Estimates from a network trained on simulations for known or invented materials (not calculations)

Within ML-r2SCAN, Ga2 In2 O8 Si1 in C2/m (temp. 300 K) is found to have an isotopically pure lattice thermal conductivity of 9.4 W/(m K).